These notes report only estimates from a machine-learned model of what the named methods would give, not calculations or measurements. Some random noise has been added.

For the Ca-on-Si substitution immediately neighbouring the Sn-on-Si substitution in SiGe, ordered as zinc blende (the real alloy is random), the neutral-state binding energy expected from ML-HSE06 is -0.1 eV.
Note on a dopant-vacancy complex of composition P2V in silicon with the Au interstitial attached: incremental binding energy (separate cluster and interstitial minus the combined complex, all neutral) with ML-HSE06 is about 4.8 eV.
Note on one Mn atom in an interstitial position attached to a vacancy decorated with one Sb on adjacent substitutional sites in Si: interstitial trapping energy (energy before capture minus energy after, neutral charge states throughout) with ML-HSE06 is 3.1 eV.
System: the nearest-neighbour pair of substitutional Cr on the Si site and a single Li atom replacing Ge in SiGe (F-43m); functional: ML-HSE06; pair binding strength (energy by which the neutral pair lies below its separate neutral constituents): 2.36 eV.
Note that the ML-HSE06 overall cluster binding energy (all species neutral, positive when more stable than the fully separated parts) for the vacancy-centred SeMg2V cluster in Si (Fd-3m) is 6.2 eV.
